Note: every value here is a machine-learned estimate of the named method's result; none was calculated or measured. Some random noise has been added.

Evaluating the relaxed work of adhesion for the interface between Mo(110) and polar orthorhombic hafnia-type HfO2(100) containing H at 7.9 atoms per nm² (remark: not checked against measurements) with ML-estimated r2SCAN gives about 1.0 J/m².
Method: ML-estimated r2SCAN+rVV10; property: relaxed work of separation (impurity left on the energetically preferred surface); structure: AlF3(01-12) (rhombohedral trifluoride structure) covered first with a sheet density of 6.9e14 Ti atoms per cm² and then with TiAl(101) (remark: this method failed a lab check: a work of adhesion's change between two substrates); value: 1.19 J/m².
As for LaPO4(010) (monazite structure) coated with Rh(001), with H at 4.6 atoms per nm² at the boundary (remark: this method failed a lab check: a work of adhesion's change between two substrates), the relaxed work of separation with ML-estimated r2SCAN+rVV10 comes out at 0.62 J/m².
The work of separation (relaxed separated slabs minus the joined interface, per unit area, with the impurity on its preferred side) that ML-estimated r2SCAN assigns to a film of Pd(001) on MoC(10-10) (tungsten carbide structure) with N at a dose of 6.8e14 cm^-2 at the interface (remark: not checked against measurements) is 2.2 J/m2.
For Pd(111) on polar orthorhombic hafnia-type ZrO2(110) with Mn at an areal density of 6.7 nm^-2 where the two meet (remark: this method failed a lab check: a work of adhesion's change between two substrates), we find the ML-estimated r2SCAN+rVV10 relaxed work of separation (impurity left on the energetically preferred surface) to be 2.34 J/m2.
Our ML-estimated r2SCAN+rVV10 estimate of the impurity-modified work of separation for the interface between Ga(010) and WSi-ended W5Si3(110) (W5Si3 structure) containing N at an areal density of 7.0 nm^-2 (remark: this method has passed no lab check, and failed one on pairs that react) is 2.1 J/m².
If you need the relaxed separation work (lower of the values for leaving the impurity on the film or on the substrate) for Ni(001) on ZrO2(-111) (baddeleyite structure) with C at a dose of 4.5e14 cm^-2 where the two meet (remark: this method failed a lab check: a work of adhesion's change between two substrates), ML-estimated r2SCAN+rVV10 gives 1.11 J/m2.
Checked the ML-estimated r2SCAN+rVV10 work of separation (relaxed separated slabs minus the joined interface, per unit area, with the impurity on its preferred side) for Pt(111) bonded to ReO3(110) (rhenium trioxide structure) with Cl at 12.6 atoms per nm² in between (remark: this method has passed no lab check, and failed one on pairs that react) and got 0.77 J/m2.
[ML-estimated r2SCAN+rVV10] The relaxed work of separation (impurity left on the energetically preferred surface) for the Os(0001)/W-ended tungsten carbide-type WC(0001) interface with 6.8e14 atoms/cm² of O (remark: this method has passed no lab check, and failed one on pairs that react) is 2.2 J/m2.
According to ML-estimated r2SCAN, the relaxed interfacial work of separation for the interface between Pt(001) and Pd2Si(11-21) (Fe2P structure) containing 1/2 ML of Mn (remark: not checked against measurements) equals 2.8 J/m2.
Entry for the Au(111)/Nb-ended NbB2(0001) (aluminium diboride structure) interface with C at an areal density of 11.0 nm^-2 (remark: this method has passed no lab check, and failed one on pairs that react): ML-estimated r2SCAN+rVV10 work of adhesion (energy per area to part the interface into relaxed surfaces, leaving the impurity where the energy is lower) = 1.8 J/m².
We consider the interface between Al3Sc(111) and WSi2(001) (molybdenum disilicide structure) containing C at an areal density of 4.9 nm^-2 (remark: not checked against measurements), for which the ML-estimated r2SCAN relaxed interfacial work of separation is about 2.08 J/m².
The value we adopt for the ML-estimated r2SCAN+rVV10 relaxed work of separation (cost per unit area of detaching the film, with the impurity on the more favourable face) of an interface holding a sheet density of 8.6e14 H atoms per cm² between Cu(111) and SnO2(101) (rutile structure) (remark: this method failed a lab check: a work of adhesion's change between two substrates) is 1.30 J/m².
At the ML-estimated r2SCAN level, the interfacial work of separation for the W(110)-on-TiSi-ended Mn5Si3-type Ti5Si3(10-11) interface carrying 0.61 ML of B (remark: not checked against measurements) is about 4.60 J/m2.
For a film of W(110) on LaAlO3(11-20) (rhombohedral perovskite structure) with B at a coverage of 0.67 ML at the interface (remark: this method failed a lab check: a work of adhesion's change between two substrates), we find the ML-estimated r2SCAN+rVV10 interfacial work of separation to be about 2.09 J/m².
In ML-estimated r2SCAN+rVV10, the relaxed separation work (lower of the values for leaving the impurity on the film or on the substrate) associated with a layer of Sb(0001) on a substrate of W2B(101) (CuAl2 structure) with 3.0 atoms/nm² of F sandwiched between them (remark: this method has passed no lab check, and failed one on pairs that react) is about 1.49 J/m2.
Note that the ML-estimated r2SCAN work of separation after relaxation for Sn(100) deposited over Zr at an areal density of 6.0 nm^-2 on Nb2O5(111) (B-type pentoxide structure) (remark: not checked against measurements) is about 1.1 J/m2.
At the ML-estimated r2SCAN+rVV10 level, the relaxed film-substrate work of separation for the Cu(111)/tugarinovite-type MoO2(100) boundary decorated with B at a dose of 1.1e15 cm^-2 (remark: this method has passed no lab check, and failed one on pairs that react) is 2.4 J/m².
